Properties predicted by machine learning for real and hypothetical materials

1. HfSiS (C2): ML-r2SCAN predicted band gap 0.0 eV
2. FeMnZrAc3B2O12 (P-1): ML-r2SCAN+U predicted band gap 1.4 eV
3. Ag6CdCa2Li2Ba (P4/mmm): ML-r2SCAN predicted band gap 0.0 eV
4. Ga2SrCl8 (C2/m): ML-r2SCAN+rVV10 predicted band gap 4.7 eV
5. Pd3IrSc4 (P4/mmm): ML-r2SCAN predicted band gap 0.0 eV
6. Rh2FeYB (P4/mmm): ML-r2SCAN predicted band gap 0.0 eV
7. VMg3O4 (P1): ML-r2SCANh predicted band gap 2.9 eV
8. CrV2B6 (P6/mmm): ML-revTPSS predicted band gap 0.0 eV
9. Pt6ScHo (P4/mmm): ML-r2SCAN (remark: 4f levels left out) predicted band gap 0.0 eV
10. SnCoFe4Te4S4 (P-3): ML-r2SCAN predicted band gap 0.0 eV
11. Ga3CuPt4Ca2 (P-4m2): ML-r2SCAN predicted band gap 0.0 eV
12. Ca3Bi7F27 (R-3c): ML-r2SCAN predicted band gap 5.4 eV
13. C15H14F2O3S (P-1): ML-r2SCAN+rVV10 predicted band gap 3.5 eV
14. AgPd12Zn3 (P4/mmm): ML-r2SCAN predicted band gap 0.0 eV
15. ThLa4N4 (R-3m): ML-PBEsol predicted band gap 0.0 eV
16. Fe8Nb5TaZr5Si (P-62m): ML-r2SCAN predicted band gap 0.0 eV